Fm-3m Au(111) on R-3m Bi2GeTe4(0001); ML-r2SCAN+rVV10 with HSE06 band edges (remark: this method failed a lab check); Ec − EF at the interface -0.37 eV
RbNaV₂O₆ (Pnma, orthorhombic); ML-r2SCAN; static dielectric constant ε0 8.2